cubic InAs(110) on orthorhombic BaSiN2(010) was studied in ML-r²SCAN+rVV10 (remark: this method failed a lab check), where its work of separation per unit area equals 0.4 J m-2.
fcc Pt(100)/tetragonal FeF2(101) was studied in ML-r²SCAN+rVV10 with HSE06 band edges (remark: this method failed a lab check), where its n-type barrier height equals 2.4 eV.
Within ML-r²SCAN+rVV10 with HSE06 band edges, cubic LaAlO3(110) grown on double perovskite Ca3WO6(010) is found to have a hole barrier from the film into the substrate of 0.5 eV.
Within ML-HSE06, bismuth metaphosphate (No. 5) is found to have a predicted Eg of 6.3 eV.
Within ML-HSE06, BaRu3O6 (No. 148) is found to have a high-frequency relative permittivity of 9.
the KTaO3/Y0.5Bi0.5ScO3 heterojunction, (001) orientation, at the in-plane lattice constant of YSc0.25In0.75O3 was studied in an ML model of a dielectric-dependent hybrid + spin-orbit coupling (remark: this method failed a lab check), where its electron barrier from the first layer into the second layer equals 1.3 eV.
Within ML-r²SCAN+rVV10, lithium orthoantimonate (No. 121) is found to have a bulk elastic modulus of 73 GPa.
Mo(110) on LaGaO3(120) (orthorhombic perovskite structure) was studied in ML-r²SCAN+rVV10 (remark: this method failed a lab check), where its interface separation energy equals 2.1 J m-2.
Within ML-r²SCAN+rVV10 with HSE06 band edges, orthorhombic Si2CN4(100) grown on orthorhombic SrV2O6(101) is found to have a hole barrier from the film into the substrate of 1.5 eV.
Cs2Pt3N8 (100) (No. 12) was studied in ML-r2SCAN, where its IP equals 2.1 eV.
Within ML-r²SCAN+rVV10, ZnAl2Po4 (P-3m1) is found to have an E_form of -0.2 eV atom⁻¹.
K3Mg2Mn2CoF19 (No. 14) was studied in ML-r²SCAN+U+rVV10, where its bulk elastic modulus equals 40 GPa.
Within ML-HSE06, Nb4P3N (No. 166) is found to have a predicted Eg of 0.0 eV.
Within ML-r2SCAN, lanthanum scandium oxide (No. 62) is found to have an average linear thermal expansion coefficient at 300 K of 8 ppm/K.
Within ML-r2SCAN, Mg3In3Ni4 (No. 65) is found to have a predicted Eg of 0.0 eV.
CaCdAl4Se8 (No. 216) was studied in ML-r²SCAN+rVV10, where its modulus of rigidity (G) equals 15 GPa.
Ba3NdTaFe2O10 (Ibca) was studied in ML-r²SCAN+rVV10, where its direction-averaged phonon thermal conductivity of the isotopically pure crystal at 300 K from the Boltzmann transport equation with r2SCAN equals 2.2 W m-1 K-1.
glassy Mg0.44H0.35C0.21 (density 1.297 g/cm³) was studied in ML-r²SCAN+rVV10 (remark: a learned potential made the glass), where its E_form equals -0.1 eV atom⁻¹.
Within ML-r²SCAN+rVV10 with HSE06 band edges, rhombohedral Pd20Te7(01-12)/cubic BeSe(110) (remark: this method failed a lab check) is found to have an n-type barrier height of 1.8 eV.
S at the Br position in Cs3HIBr (No. 11) was studied in ML-DD-RSH-CAM (remark: further charges may be stable), where its (0/+) defect level above the top of the valence band equals 2.0 eV.
Within ML-r²SCAN+rVV10, Mg3Be4As4Se (0001) (No. 166) is found to have a surface formation energy of 0.7 J m-2.
WN on SiGe(110) was studied in ML-r²SCAN with HSE06 band edges (remark: this method failed a lab check), where its n-type barrier height equals 0.5 eV.
CaYAgIn (F-43m) was studied in ML-r2SCAN, where its plasma frequency ωp equals 4.5 eV.
Within ML-r2SCAN, amorphous ZrO2 covered by Fe3Zn (remark: a learned potential made the glass) is found to have a rigid work of separation of 1.4 J m-2.
the GaAs/In0.1875Al0.625Ga0.1875P heterojunction, (110) orientation, at the in-plane lattice constant of Ge was studied in ML-HSE06 + spin-orbit coupling (remark: this method failed a lab check), where its hole barrier from the first layer into the second layer equals 0.8 eV.
Within ML-r2SCAN, Zn2Sn(CN2)N2 (No. 164) (temperature: 300) is found to have a direction-averaged phonon thermal conductivity of the isotopically pure crystal at 300 K from the Boltzmann transport equation with r2SCAN of 6 W m-1 K-1.
CdZnTe2(001) with a PdAs2 overlayer was studied in ML-r2SCAN, where its γ_int equals 0.9 J m-2.
In(001)/ML α-In2Se3 (tetrahedral In down) was studied in ML-r²SCAN+rVV10, where its unrelaxed W_sep equals 0.3 J m-2.
Gd on Ba's site in Ba4In2Te2Se5 (P4/mbm) was studied in an ML model of the study of a defect (r²SCAN+rVV10, against HSE06's band edges, with one trapped carrier's self-interaction removed) (remark: further charges may be stable), where its formation energy of the defect with the Fermi level at mid-gap, under growth conditions that favour it equals 0.6 eV.
Within ML-r²SCAN+rVV10 with HSE06 band edges, cubic VN(100)/palmierite-type Sr3V2O8(0001) (remark: this method failed a lab check) is found to have an n-type barrier height of 1.3 eV.
glassy Sn0.39Ga0.33In0.22W0.06O1.78 was studied in ML-r²SCAN+rVV10 (remark: a learned potential made the glass), where its modulus of elasticity equals 116 GPa.
Zn5As2S10 (010) (No. 5) was studied in ML-r2SCAN, where its surface formation energy equals 0.4 J m-2.